Surrogate-model predictions

1. tetragonal GeO2(110)/ZnGeAs2(110) stack: estimated r²SCAN+rVV10 work of separation per unit area 0.46 J/m2
2. V3Ge(100)/BaMg2Bi2(10-11) stack: estimated r²SCAN+rVV10 (remark: this method failed a lab check: work of separation) work of separation per unit area 1.44 J/m2
3. TiAl3(112)/Cu3VS4(110) stack: estimated r²SCAN+rVV10 (remark: this method failed a lab check: work of separation) work of separation per unit area 1.39 J/m2
4. P3121 IrGe4(10-10) on P63/mmc Co(10-10): estimated r²SCAN+rVV10 work of separation per unit area 3.11 J/m2
5. TiSi(210)/GaF3(01-12) stack: estimated r²SCAN+rVV10 (remark: this method failed a lab check: work of separation) work of separation per unit area 1.13 J/m2
6. VRh3(111)/Ti3O(10-10) stack: estimated r²SCAN+rVV10 work of separation per unit area 4.41 J/m2
7. P42/mnm MoO2(101) on Pm-3m HfIr3(111): estimated r²SCAN+rVV10 work of separation per unit area 3.33 J/m2
8. HfRu(110)/Sr3Ti2O7(001) stack: estimated r²SCAN+rVV10 (remark: this method failed a lab check: work of separation) work of separation per unit area 1.32 J/m2
9. V(100)/Mg(10-11) stack: estimated r²SCAN+rVV10 work of separation per unit area 2.62 J/m2
10. TaN(10-10) (P-6m2)/GaAs(100) stack: estimated r²SCAN+rVV10 (remark: this method failed a lab check: work of separation) work of separation per unit area 1 J/m2
11. Pnma ZrGe(001) on Pm-3m FeNi3(100): estimated r²SCAN+rVV10 work of separation per unit area 3.31 J/m2
12. TiAl(001)/tetragonal YSi2(001) stack: estimated r²SCAN+rVV10 work of separation per unit area 5.02 J/m2
13. PrHg(100)/AlB2-type YSi2(10-10) stack: estimated r²SCAN+rVV10 work of separation per unit area 2.37 J/m2
14. Er2O2Se(01-11)/CaMoO4(001) stack: estimated r²SCAN+rVV10 work of separation per unit area 0.73 J/m2
15. I4/mcm Co2B(110) on Pmmn Cu3Al(001): estimated r²SCAN+rVV10 work of separation per unit area 3.85 J/m2
16. Cu(001) deposited on Al-terminated Ti2AlC(0001): estimated r²SCAN+rVV10 (remark: this method has passed no lab check, and failed one on pairs that react) interface separation energy 3.36 J/m2
17. P63/mmc Zn(0001) on P42/mnm MoO2(100): estimated r²SCAN+rVV10 work of separation per unit area 0.73 J/m2
18. Rh2P(110)/MgF2(110) stack: estimated r²SCAN+rVV10 (remark: this method failed a lab check: work of separation) work of separation per unit area 0.42 J/m2
19. LaPt2(110)/ScPt(110) stack: estimated r²SCAN+rVV10 work of separation per unit area 2.8 J/m2
20. V2AlC(0001)/ZrGe2(021) stack: estimated r²SCAN+rVV10 work of separation per unit area 3.94 J/m2
21. In(101)/ZrS2(0001) stack: estimated r²SCAN+rVV10 (remark: this method failed a lab check: work of separation) work of separation per unit area 0.54 J/m2
22. BaTe3(001)/ferroelectric orthorhombic ZrO2(100) stack: estimated r²SCAN+rVV10 work of separation per unit area 0.47 J/m2
23. Fe(110)/CuS2(110) stack: estimated r²SCAN+rVV10 work of separation per unit area 2.91 J/m2
24. Fm-3m Pd(111) on P213 PdGa(111): estimated r²SCAN+rVV10 work of separation per unit area 3.33 J/m2
25. B2O3(01-11)/NaI(100) stack: estimated r²SCAN+rVV10 work of separation per unit area 0.3 J/m2
26. TiGe2(010)/YB6(111) stack: estimated r²SCAN+rVV10 work of separation per unit area 1.76 J/m2
27. Mo2B(101)/cubic La(111) stack: estimated r²SCAN+rVV10 work of separation per unit area 3.32 J/m2
28. SrCaSi(001)/LaOCl(001) stack: estimated r²SCAN+rVV10 work of separation per unit area 0.51 J/m2
29. TaRu(111)/Ag5SbS4(010) stack: estimated r²SCAN+rVV10 (remark: this method failed a lab check: work of separation) work of separation per unit area 2.93 J/m2
30. P-6m2 MoP(10-10) on Ia-3 AgSbF6(100): estimated r²SCAN+rVV10 (remark: this method failed a lab check: work of separation) work of separation per unit area 0.91 J/m2
31. YB4(001)/FeCo(110) stack: estimated r²SCAN+rVV10 work of separation per unit area 3.42 J/m2
32. P42/mnm MgF2(100) on R-3m RbLuO2(0001): estimated r²SCAN+rVV10 work of separation per unit area 0.21 J/m2